Estimates, from a fitted model

Typical value at room temperature, ML-estimated ε_∞ of ZnAuF₅: 2.79